Estimated by a model fitted to DFT

Formula & Theory & Remark & Work of separation [J/m²] \\
\hline
I41/amd YSi2(001) on Pmmn Ag3Sn(100) & estimated r2SCAN+rVV10 & - & 1.57 \\
Ge(100)/PdSe$_{2}$(001) junction & estimated r2SCAN+rVV10 & - & 0.88 \\
P21/m Ir4Si5(001) on I-42d CaGeN2(110) & estimated r2SCAN+rVV10 & this method failed a lab check: work of separation & 2.61 \\
Fm-3m PaN(111) on I-43m Pd16S7(110) & estimated r2SCAN+rVV10 & - & 4.31 \\
Be(0001)/zircon-type ScPO$_{4}$(100) interface & estimated r2SCAN+rVV10 & this method failed a lab check: a work of adhesion's change between two substrates & 0.5 \\
Rh(111)/SnS$_{2}$(0001) junction & estimated r2SCAN+rVV10 & this method failed a lab check: work of separation & 1.97 \\
Cu$_{3}$Au(100)/CaWO$_{4}$(001) junction & estimated r2SCAN+rVV10 & this method failed a lab check: work of separation & 0.84 \\
AlAs(100)/CaMg$_{2}$Sb$_{2}$(0001) junction & estimated r2SCAN+rVV10 & - & 1.13 \\
Ta(100)/LaOS(111) junction & estimated r2SCAN+rVV10 & this method failed a lab check: work of separation & 2.88 \\
KSmS$_{2}$(0001)/ZnAl$_{2}$S$_{4}$(111) junction & estimated r2SCAN+rVV10 & - & 0.92 \\
Zr(0001) on MgWO4(−111) (wolframite structure) & estimated r2SCAN+rVV10 & this method failed a lab check: a work of adhesion's change between two substrates & 2.86 \\
SnTe(110)/BiAlO$_{3}$(11-20) junction & estimated r2SCAN+rVV10 & - & 0.73 \\
Re(0001)/ZrO$_{2}$(100) (polar orthorhombic hafnia type) interface & estimated r2SCAN+rVV10 & this method failed a lab check: a work of adhesion's change between two substrates & 1.82 \\
HfC(100)/LaOBr(001) junction & estimated r2SCAN+rVV10 & this method failed a lab check: work of separation & 0.35 \\
RhF$_{3}$(01-12)/Cs$_{2}$PtC$_{2}$(11-20) junction & estimated r2SCAN+rVV10 & - & 1.4 \\
TiTe$_{2}$(0001)/SrAg$_{5}$(10-10) junction & estimated r2SCAN+rVV10 & - & 1.24 \\
ZrPtGe(100)/Co$_{2}$FeAl(100) junction & estimated r2SCAN+rVV10 & - & 4.28 \\
NiB(111)/Li(100) junction & estimated r2SCAN+rVV10 & - & 2.14 \\
RuAl(100)/SiC$_{2}$N$_{4}$(100) junction & estimated r2SCAN+rVV10 & this method failed a lab check: work of separation & 2.65 \\
TaP(103)/Ti(0001) junction & estimated r2SCAN+rVV10 & - & 4.3 \\
PtCoO$_{2}$(0001)/trigonal GeO$_{2}$(10-10) junction & estimated r2SCAN+rVV10 & this method failed a lab check: work of separation & 4.55 \\
Ta$_{2}$C(0001)/HfW$_{2}$(111) junction & estimated r2SCAN+rVV10 & - & 6.75 \\
Sc(0001)/Ga$_{2}$O$_{3}$(0001) (corundum type) interface & estimated r2SCAN+rVV10 & this method failed a lab check: a work of adhesion's change between two substrates & 3.08 \\
AuZn(111)/ErMg(100) junction & estimated r2SCAN+rVV10 & - & 3.27 \\
NdHg(111)/Ru(0001) junction & estimated r2SCAN+rVV10 & - & 3.14 \\
CoAl(110)/wurtzite-type GaN(10−10) interface & estimated r2SCAN+rVV10 & this method failed its lab check & 2.22 \\
I-4 Ti3Ge(110) on Fm-3m GeTe(110) & estimated r2SCAN+rVV10 & this method failed a lab check: work of separation & 1.83 \\
NbSe$_{2}$(0001)/ThN(110) junction & estimated r2SCAN+rVV10 & - & 2.24 \\
Cmcm LaRh(010) on Pbca ZnSb(010) & estimated r2SCAN+rVV10 & this method failed a lab check: work of separation & 1.54 \\
Pm-3m ZrRh3(110) on C2/c Ba2ZnO3(001) & estimated r2SCAN+rVV10 & this method failed a lab check: work of separation & 1.71 \\
LaMg$_{3}$(111)/Os(0001) junction & estimated r2SCAN+rVV10 & - & 3.51 \\
P4/mmm Ba2Nb5O9(001) on R-3m Pt3Te4(0001) & estimated r2SCAN+rVV10 & - & 1.09 \\